Estimates for ideal, clean interfaces

estimated r2SCAN+rVV10 run on ZrSi2(010) (Cmcm) with a MoO2(100) (P42/mnm) overlayer finished: work of separation W_sep = 2.45 J/m2
estimated r2SCAN+rVV10 run on BaO(100) (Fm-3m) with a Ba2HfS4(001) (I4/mmm) overlayer finished: work of separation W_sep = 0.47 J/m2
estimated r2SCAN+rVV10 run on CaCd2P2(0001) (P-3m1) with an Er(0001) (P63/mmc) overlayer (remark: this method failed a lab check: work of separation) finished: work of separation W_sep = 2 J/m2
estimated r2SCAN+rVV10 run on Mo(110) (Im-3m) with a Pd3S(110) (Cmcm) overlayer finished: work of separation W_sep = 3.93 J/m2
estimated r2SCAN+rVV10 run on PtCoO2(0001) (R-3m) with a FeAl6(111) (Cmcm) overlayer finished: work of separation W_sep = 6.13 J/m2
estimated r2SCAN+rVV10 run on Nb2C(100) (Pnma) with a WN(10-10) (P-6m2) overlayer finished: work of separation W_sep = 3.16 J/m2
estimated r2SCAN+rVV10 run on In(110) (I4/mmm) with a CuTe(001) (Pmmn) overlayer finished: work of separation W_sep = 0.43 J/m2
estimated r2SCAN+rVV10 run on Au(001)/KTaO3(110) (remark: this method failed a lab check: a work of adhesion's change between two substrates) finished: work of separation W_sep = 0.64 J/m2